Surrogate-model predictions

TaN-terminated TaN (11−21) (ε-TaN structure) covered by Os (0001)
functional: estimated r²SCAN+rVV10
remark: this method has passed no lab check, and failed one on pairs that react
separation work: 3.7 J m⁻²

film of bcc Li (111) on β-Mo2N (001)
functional: estimated r²SCAN+rVV10
ideal work of separation (W_sep): 2.1 J m⁻²

P63/mmc Ti3Al(20-21) on Cmcm ScGe(111)
functional: estimated r²SCAN+rVV10
ideal work of separation (W_sep): 3.2 J m⁻²

Al-terminated Ta2AlC (0001) (211 MAX type) covered by V (110)
functional: estimated r²SCAN+rVV10
remark: this method has passed no lab check, and failed one on pairs that react
separation work: 4 J m⁻²

film of tetragonal Mo5Ge3 (100) on cubic MnS (100)
functional: estimated r²SCAN+rVV10
remark: this method failed a lab check: work of separation
ideal work of separation (W_sep): 1.5 J m⁻²

film of trigonal CaCd2As2 (0001) on rhombohedral CaPtF6 (01-12)
functional: estimated r²SCAN+rVV10
ideal work of separation (W_sep): 0.6 J m⁻²

I-43m Li3NbO4(100) on Ima2 Sr2In2O5(100)
functional: estimated r²SCAN+rVV10
ideal work of separation (W_sep): 1.1 J m⁻²

film of orthorhombic CaTi2O4 (001) on orthorhombic RuSb2 (101)
functional: estimated r²SCAN+rVV10
remark: this method failed a lab check: work of separation
ideal work of separation (W_sep): 1.7 J m⁻²

film of β-Mo2N (001) on cubic LaSe (100)
functional: estimated r²SCAN+rVV10
ideal work of separation (W_sep): 1.9 J m⁻²

film of rock-salt LiF (100) on chalcopyrite CuAlTe2 (001)
functional: estimated r²SCAN+rVV10
ideal work of separation (W_sep): 0.1 J m⁻²

film of hexagonal Cd (0001) on orthorhombic HfTe5 (010)
functional: estimated r²SCAN+rVV10
ideal work of separation (W_sep): 0.4 J m⁻²

film of tetragonal Cu2ZnSiTe4 (001) on tetragonal NaMgAs (101)
functional: estimated r²SCAN+rVV10
ideal work of separation (W_sep): 0.6 J m⁻²

film of fcc Cu (111) on tetragonal Nb5Se4 (110)
functional: estimated r²SCAN+rVV10
ideal work of separation (W_sep): 1.7 J m⁻²

film of hexagonal Ti2AlC (0001) on perovskite GdScO3 (100)
functional: estimated r²SCAN+rVV10
remark: this method failed a lab check: work of separation
ideal work of separation (W_sep): 2.7 J m⁻²

film of delafossite PtCoO2 (0001) on monoclinic PbTi3O7 (001)
functional: estimated r²SCAN+rVV10
remark: this method failed a lab check: work of separation
ideal work of separation (W_sep): 2.6 J m⁻²

TaSi2 (10−11) (C40 type) covered by V (110)
functional: estimated r²SCAN+rVV10
remark: this method has passed no lab check, and failed one on pairs that react
separation work: 4.4 J m⁻²